Machine-learning estimates, not calculations

Q: What does surrogate r²SCAN+rVV10 give for P-6m2 WN(10-12) on I4/mmm Ba2PbO4(001) (remark: this method failed a lab check: work of separation)?
A: The interface separation energy is 2.3 J/m².

Task: estimate the surrogate r²SCAN+rVV10 result for Sr(0001) [P63/mmc]/Pt(111) [Fm-3m].
Answer: interface separation energy 3.3 J/m²